Q: What does ML-r2SCAN give for TaIr on H-terminated diamond(100)?
A: The interfacial energy σ is 2.88 J/m^2.

Q: What does ML-r2SCAN give for molybdenum phosphide on InAlP₂(110)?
A: The interfacial energy σ is 1.40 J/m^2.

Q: What does ML-r2SCAN give for rhodium ditelluride on AlGaAs₂(001)?
A: The interfacial energy σ is 0.70 J/m^2.

Task: estimate the ML-r2SCAN result for Ta₃Au on silicon(111), with interfacial Au.
Answer: interfacial energy σ 0.49 J/m^2

Task: estimate the ML-r2SCAN result for cadmium on InAlAs₂(001).
Answer: interfacial energy σ 0.50 J/m^2

Task: estimate the ML-r2SCAN result for V2C on GaN(10-10).
Answer: interfacial energy σ 1.81 J/m^2

Task: estimate the ML-r2SCAN result for YRh₅ on Cd₂SeTe(001).
Answer: interfacial energy σ -0.40 J/m^2

Task: estimate the ML-r2SCAN result for ScPt₃ on aluminum nitride (0001).
Answer: interfacial energy σ 1.82 J/m^2